Estimated by a model fitted to DFT

We ran surrogate r2SCAN+rVV10 on LiGa(110) (Fd-3m) grown on CaO2H2(0001) (P-3m1) (remark: this method failed a lab check: work of separation) and found that its work of separation is 0.56 J/m². We ran surrogate r2SCAN+rVV10 on Fd-3m TiW(100) [bcc (100)] on Pm-3m Ti3InN(100) and found that its work of separation is 3.65 J/m². When P-3m1 SrZn2P2(10-11) on R-3 BiI3(01-12) is calculated with surrogate r2SCAN+rVV10, the work of separation is 0.39 J/m². When Mo3Ga(111) (Pm-3n) grown on La2O2S(0001) (P-3m1) is calculated with surrogate r2SCAN+rVV10 (remark: this method failed a lab check: work of separation), the work of separation is 2.53 J/m².